Machine-learning estimates, not calculations

[ML-estimated r2SCAN+rVV10] hexagonal BaAgP(10-10)/trirutile-type MgTa2O6(100): ideal work of separation (W_sep) = 0.6 J/m^2
[ML-estimated r2SCAN+rVV10] La(111) coating on brookite-structured TiO2(001) (remark: this method failed a lab check: a work of adhesion's change between two substrates): separation work = 2.1 J/m^2
[ML-estimated r2SCAN+rVV10] rhombohedral Pd20Te7(11-20)/face-centered cubic Pd(100): ideal work of separation (W_sep) = 2.8 J/m^2
[ML-estimated r2SCAN+rVV10] CsCl-type YAg(111)/body-centered cubic Mo(100): ideal work of separation (W_sep) = 3.1 J/m^2
[ML-estimated r2SCAN+rVV10] tetragonal MoO2(100)/orthorhombic Ca2Sn(100) (remark: this method failed a lab check: work of separation): ideal work of separation (W_sep) = 1.6 J/m^2
[ML-estimated r2SCAN+rVV10] W(110) coating on TaN-terminated ε-TaN-structured TaN(0001) (remark: this method has passed no lab check, and failed one on pairs that react): separation work = 4 J/m^2
[ML-estimated r2SCAN+rVV10] cubic Pd3Sn(111)/matlockite-type PbBrF(001) (remark: this method failed a lab check: work of separation): ideal work of separation (W_sep) = 0.5 J/m^2
[ML-estimated r2SCAN+rVV10] monoclinic Co2Al9(011)/α-Tl(0001): ideal work of separation (W_sep) = 1.3 J/m^2
[ML-estimated r2SCAN+rVV10] CdI2-type PdTe2(0001)/hexagonal NbSi2(0001): ideal work of separation (W_sep) = 1.6 J/m^2
[ML-estimated r2SCAN+rVV10] defect chalcopyrite ZnIn2Te4(100)/orthorhombic InI(001): ideal work of separation (W_sep) = 0.2 J/m^2
[ML-estimated r2SCAN+rVV10] Pm-3m ScPt(110) on P4/mmm PdHg(101): ideal work of separation (W_sep) = 2.4 J/m^2
[ML-estimated r2SCAN+rVV10] hexagonal MgB2(10-11)/trigonal MgAl2C2(0001) (remark: this method failed a lab check: work of separation): ideal work of separation (W_sep) = 1.8 J/m^2
[ML-estimated r2SCAN+rVV10] Fd-3m LaPt2(111) on P42/mnm TiO2(101) (remark: this method failed a lab check: work of separation): ideal work of separation (W_sep) = 3.1 J/m^2
[ML-estimated r2SCAN+rVV10] C2/c NdNbO4(22-1) on Pmn21 Cu2HgSiSe4(010): ideal work of separation (W_sep) = 0.8 J/m^2
[ML-estimated r2SCAN+rVV10] cubic Ca3SnO(100)/orthorhombic RuGa2(111): ideal work of separation (W_sep) = 1.5 J/m^2
[ML-estimated r2SCAN+rVV10] tetragonal NiSi3P4(102)/rhombohedral ZnPtF6(01-12): ideal work of separation (W_sep) = 1.3 J/m^2
[ML-estimated r2SCAN+rVV10] monoclinic Ta6S(10-1)/tetragonal TiAl3(112): ideal work of separation (W_sep) = 3.2 J/m^2
[ML-estimated r2SCAN+rVV10] P-3m1 Sc2C(01-11) on P63/mmc Hf(0001): ideal work of separation (W_sep) = 3 J/m^2
[ML-estimated r2SCAN+rVV10] CuAu(101) coating on TiAl-terminated Ti3AlN(001) (remark: this method has passed no lab check, and failed one on pairs that react): separation work = 3 J/m^2
[ML-estimated r2SCAN+rVV10] CsCl-type YAg(111)/hexagonal Y5Ge3(0001): ideal work of separation (W_sep) = 2.4 J/m^2
[ML-estimated r2SCAN+rVV10] orthorhombic RuAs2(010)/hexagonal BeO(10-10): ideal work of separation (W_sep) = 0.4 J/m^2
[ML-estimated r2SCAN+rVV10] monoclinic NbTe2(10-1)/hexagonal Hf(10-10): ideal work of separation (W_sep) = 1.8 J/m^2
[ML-estimated r2SCAN+rVV10] rhombohedral Bi(01-12)/cubic YPd3(110): ideal work of separation (W_sep) = 2.3 J/m^2
[ML-estimated r2SCAN+rVV10] Fm-3m Pb(100) on I-42d CuGaS2(101) (remark: this method failed a lab check: work of separation): ideal work of separation (W_sep) = 0.6 J/m^2
[ML-estimated r2SCAN+rVV10] trigonal SiTe2(0001)/rhombohedral InF3(0001) (remark: this method failed a lab check: work of separation): ideal work of separation (W_sep) = 0.1 J/m^2
[ML-estimated r2SCAN+rVV10] tetragonal SrWO4(112)/scheelite-type SrZnF4(112): ideal work of separation (W_sep) = 1.2 J/m^2
[ML-estimated r2SCAN+rVV10] tetragonal MoO2(101)/MgCu2-type YNi2(111): ideal work of separation (W_sep) = 3.3 J/m^2
[ML-estimated r2SCAN+rVV10] orthorhombic PdSi(111)/tetragonal TiSb2(101): ideal work of separation (W_sep) = 1.8 J/m^2
[ML-estimated r2SCAN+rVV10] P42/mnm ZnSb2O6(100) on Fm-3m SrS(100): ideal work of separation (W_sep) = 0.8 J/m^2
[ML-estimated r2SCAN+rVV10] hexagonal NiAs(10-11)/hexagonal AlN(10-10) (remark: this method failed a lab check: work of separation): ideal work of separation (W_sep) = 1.8 J/m^2
[ML-estimated r2SCAN+rVV10] hexagonal MoP(10-11)/cubic KBr(110) (remark: this method failed a lab check: work of separation): ideal work of separation (W_sep) = 0.5 J/m^2
[ML-estimated r2SCAN+rVV10] monoclinic NbAs2(001)/cubic La2O3(110) (remark: this method failed a lab check: work of separation): ideal work of separation (W_sep) = 1.3 J/m^2